Crystal & Space group & Functional & Formation enthalpy [eV atom⁻¹] \\
\hline
Sc3RuBr4 & I41/a & ML-r2SCAN+rVV10 & -1.4 \\